Formula, Symmetry, System, Theory, Remark, Result
Sn3As2P, P-62m, -, ML-r²SCAN, -, bulk modulus K 63 GPa
BaMg(CO3)2, #167, Al-for-Mg substitution (AlMg), ML-HSE, further charges may be stable, (+/0) charge transition level above the VBM 5.22 eV
Sr3NiIrO6, #167, -, ML-r²SCAN+U, -, CBM effective mass 7.8 m_e
C18Ba14BrClO, P21, -, ML-r²SCAN+rVV10, -, hole mass 2.81 m_e
CoAl(PO4)2, #1, -, ML-HSE, -, estimated band-gap energy 2.46 eV
Mg2TaPd9, #123, (113)-oriented surface, ML-r²SCAN, -, workfunction 4.62 eV
La6Mg2N, #225, "neutral N vacancy defect (VN), nitrogen chemical potential at its upper limit", ML-r²SCAN, -, ΔEf 3.77 eV
PuO(AsO4), #15, -, ML-r²SCAN, -, hole mass 6.8 m_e
MnZnGe, #63, "neutral Ge vacancy defect (VGe), germanium chemical potential at its upper limit", ML-r²SCAN, -, ΔEf 1.11 eV
RuAmV2O8, P-1, -, ML-HSE, -, estimated band-gap energy 0.83 eV
a-Zr0.8B0.2O1.157N0.496, -, -, ML-r²SCAN+rVV10, a learned potential made the glass, dens. 5.12 g/cm^3
Mn2Be17FePd8, #149, (0001)-oriented surface, ML-r²SCAN, -, surface energy γ 1.77 J m⁻²